Estimates for ideal, clean interfaces

Ta2GaC (0001) on a Co2Al9 (101) substrate | estimated r²SCAN+rVV10 | work of separation W_sep 4.46 J/m^2
TiRu (100) on a Nb3Se4 (11-20) substrate | estimated r²SCAN+rVV10 | work of separation W_sep 2.28 J/m^2
Cmcm YGe3(001) on P4/mmm CuAu(001) | estimated r²SCAN+rVV10 | work of separation W_sep 2.89 J/m^2
Cr2AlC (0001) on a MoSi2 (101) substrate | estimated r²SCAN+rVV10 | work of separation W_sep 4.61 J/m^2
I4/mmm NbGa3(001) on I4/mcm Ta2B(001) | estimated r²SCAN+rVV10 | work of separation W_sep 4.41 J/m^2
SnF3 (111) on a B6P (01-12) substrate | estimated r²SCAN+rVV10 | work of separation W_sep 2.16 J/m^2
P6/mmm LaCu2(10-11) on Pnma SrHfO3(001) | estimated r²SCAN+rVV10 (remark: this method failed a lab check: work of separation) | work of separation W_sep 1.4 J/m^2
Ni3Sn4 (20-1) on a Li3N (10-10) substrate | estimated r²SCAN+rVV10 (remark: this method failed a lab check: work of separation) | work of separation W_sep 1.25 J/m^2